Ti3N7 (I4/mmm) by ML-DFT (r2SCAN) → atomisation energy per atom including spin-orbit effects 5.58 eV per atom
AuAg5Ga2 (Cm) by ML-DFT (r2SCAN) → atomisation energy per atom including spin-orbit effects 2.97 eV per atom
Rh₂PtPd₅MoZr₉ (P-3m1, trigonal) by ML-DFT (r2SCAN) → atomisation energy per atom including spin-orbit effects 5.82 eV per atom
Au₄CuMg₂Y (R-3m, rhombohedral) by ML-DFT (r2SCAN) → atomisation energy per atom including spin-orbit effects 3.78 eV per atom
AlPd₆Hf (P4/mmm, tetragonal) by ML-DFT (r2SCAN) → atomisation energy per atom including spin-orbit effects 5.08 eV per atom
Ag₃Tl₅Na₂P₅H₅O₁₅ (P-3, trigonal) by ML-r²SCAN+rVV10 → atomisation energy per atom including spin-orbit effects 4.14 eV per atom
Hf6Sc2Ta3Ga3Co10 (P1) by ML-DFT (r2SCAN) → atomisation energy per atom including spin-orbit effects 5.41 eV per atom
Ir₃Ni₃MgBa₅ (I-4, tetragonal) by ML-DFT (r2SCAN) → atomisation energy per atom including spin-orbit effects 3.83 eV per atom
RhZrAu₂Se₂ (C2/m, monoclinic) by ML-DFT (r2SCAN) → atomisation energy per atom including spin-orbit effects 4.44 eV per atom
Mn3Te4Se2 (P3m1) by ML-r²SCAN+rVV10 → atomisation energy per atom including spin-orbit effects 3.24 eV per atom
IrCrAl₂Sr₆O₁₂ (C2, monoclinic) by ML-DFT (r2SCAN) → atomisation energy per atom including spin-orbit effects 5.73 eV per atom
HgCu₃Rb₂F₁₂ (P2₁/m, monoclinic) by ML-DFT (r2SCAN) → atomisation energy per atom including spin-orbit effects 3.36 eV per atom
Tc₃GaIn₂Ti₃ (P4/mmm, tetragonal) by ML-DFT (r2SCAN) → atomisation energy per atom including spin-orbit effects 4.83 eV per atom
Cu₁₈Hf₅La₄Sb₂ (I-4, tetragonal) by ML-DFT (r2SCAN) → atomisation energy per atom including spin-orbit effects 4.47 eV per atom
Ni5GaP (P4/mmm) by ML-DFT (r2SCAN) → atomisation energy per atom including spin-orbit effects 4.58 eV per atom
In₄As (P-3m1, trigonal) by ML-r²SCAN+rVV10 → atomisation energy per atom including spin-orbit effects 2.63 eV per atom
Cs2Ag2HfTe4 (C222) by ML-r²SCAN+rVV10 → atomisation energy per atom including spin-orbit effects 3.52 eV per atom
Ga₆Zn₂ZrBa₂ (Cm, monoclinic) by ML-DFT (r2SCAN) → atomisation energy per atom including spin-orbit effects 3.11 eV per atom
Al₂Ga₄Cu₆Hf (Immm, orthorhombic) by ML-DFT (r2SCAN) → atomisation energy per atom including spin-orbit effects 3.94 eV per atom
Sc2W4Al3C3 (C2/c) by ML-DFT (r2SCAN) → atomisation energy per atom including spin-orbit effects 6.35 eV per atom
Au₂PbF₈ (I422, tetragonal) by ML-DFT (r2SCAN) → atomisation energy per atom including spin-orbit effects 3.01 eV per atom
RhV₂Se₄ (P-1, triclinic) by ML-DFT (r2SCAN) → atomisation energy per atom including spin-orbit effects 4.27 eV per atom
VGaBi₂Sb₃Au₂ (P3m1, trigonal) by ML-DFT (r2SCAN) → atomisation energy per atom including spin-orbit effects 2.94 eV per atom
PdTa₃Cs₄I₇O₃₀ (C2, monoclinic) by ML-DFT (r2SCAN) → atomisation energy per atom including spin-orbit effects 3.95 eV per atom